According to ML-r²SCAN+rVV10 with HSE06 band edges, Pnma NiSi(111) on Fdd2 Au2O3(010) (remark: this method failed a lab check) has an Ec − EF at the interface of 1.2 eV.
At the ML-r²SCAN+rVV10 with HSE06 band edges level, a film of Co2Si(101) (Pnma) on K2SO4(001) (Pnma), lattice match 2 (remark: this method failed a lab check) shows an Ec − EF at the interface of 3.4 eV.
According to ML-r²SCAN+rVV10 with HSE06 band edges, a film of LaMg3(111) (Fm-3m) on GdScO3(110) (Pnma) (remark: this method failed a lab check; 4f levels left out) has an Ec − EF at the interface of 1.9 eV.
According to ML-r²SCAN+rVV10 with HSE06 band edges, a film of Ag(100) (Fm-3m) on GaP(110) (F-43m) (remark: this method failed a lab check) has an Ec − EF at the interface of 1.4 eV.
According to ML-r²SCAN+rVV10 with HSE06 band edges, a film of Pb(111) (Fm-3m) on SrHfO3(010) (Pnma) (remark: this method failed a lab check) has an Ec − EF at the interface of 2.1 eV.
According to ML-r²SCAN+rVV10 with HSE06 band edges, P42/mnm MoO2(100) on P4mm PbTiO3(100) (remark: this method failed a lab check) has an Ec − EF at the interface of 1.5 eV.
According to ML-r²SCAN+rVV10 with HSE06 band edges, a film of TaTe2(20-1) (C2/m) on Zr3GeO8(101) (I-42m) (remark: this method failed a lab check) has an Ec − EF at the interface of 3.7 eV.
According to ML-r²SCAN+rVV10 with HSE06 band edges, P42/mnm IrO2(110) on P-3m1 La2O3(0001) (remark: this method failed a lab check) has an Ec − EF at the interface of 3.5 eV.
According to ML-r²SCAN+rVV10 with HSE06 band edges, P6/mmm ScB2(0001) on Pm-3m CsPbF3(100) (remark: this method failed a lab check) has an Ec − EF at the interface of 1.5 eV.
According to ML-r²SCAN+rVV10 with HSE06 band edges, a film of Cu(111) (Fm-3m) on Te2O5(001) (P21) (remark: this method failed a lab check) has an Ec − EF at the interface of 0.5 eV.
According to ML-r²SCAN+rVV10 with HSE06 band edges, a film of YPt2(110) (Fd-3m) on Te2SO7(010) (Pmn21) (remark: this method failed a lab check) has an Ec − EF at the interface of 2.0 eV.
According to ML-r²SCAN+rVV10 with HSE06 band edges, a film of Ca(110) (Fm-3m) on InBO3(10-11) (R-3c) (remark: this method failed a lab check) has an Ec − EF at the interface of 0.3 eV.
At the ML-r²SCAN+rVV10 with HSE06 band edges level, P63/mmc Ru(0001) on Fm-3m MgO(100) (remark: this method failed a lab check) shows an Ec − EF at the interface of 3.6 eV.
According to ML-r²SCAN+rVV10 with HSE06 band edges, a film of Nd(0001) (P63/mmc) on BeSe(110) (F-43m) (remark: this method failed a lab check; 4f levels left out) has an Ec − EF at the interface of 1.0 eV.
According to ML-r²SCAN+rVV10 with HSE06 band edges, a film of HfSi2(010) (Cmcm) on InSe(0001) (R3m) (remark: this method failed a lab check) has an Ec − EF at the interface of 0.3 eV.
At the ML-r²SCAN+rVV10 with HSE06 band edges level, a film of Cu(111) (Fm-3m) on BiInO3(100) (Pna21) (remark: this method failed a lab check) shows an Ec − EF at the interface of 1.6 eV.